Y4RhSb2As [I4/mmm] / ML-r2SCAN+rVV10 / ε_1 at 633 nm: 8.0